Neural-network predictions for known or invented materials (not first-principles results).

* RbCeSnBr6 [P312]: ML-r2SCAN meta-GGA r2SCAN gap without the coupling 1.73 eV
* Rb2Au2TiS4 [P4_2/mcm]: ML-r²SCAN shifted to the HSE06 gap birefringence at long wavelengths 0.155
* Mo5Pd [P4/nmm]: ML-r2SCAN meta-GGA magnetisation 0.026 T
* Ag2ZnSiS4 [I-42m], Ag vacancy, in the growth that favours it most: ML-r²SCAN with HSE06 band edges (remark: further charges may be stable) formation energy with Fermi level at valence band top (charge 0) 0.80 eV
* Ta6Ti2AlC3 [Cmcm]: ML-r2SCAN meta-GGA cohesive energy with spin-orbit coupling 7.26 eV/atom
* Pd3Sn(110)/CdAs2(110) stack: ML-r²SCAN+rVV10 shortest distance across 2.42 Å
* C4H16Br6N2As [Pnnm]: ML-r²SCAN+rVV10 electron density of states mass 3.8 m_e
* Y3As3Al [Cmcm]: ML-r2SCAN meta-GGA volume 23.4 Å³ per atom